Estimates, from a fitted model

compound | ML-estimated second-order elastic constant C44 [GPa]
Mg2Ta4Pb6Bi2O21: 60
Rb3Mn4Zn5F21: 31
Ca0.6Li0.4: 9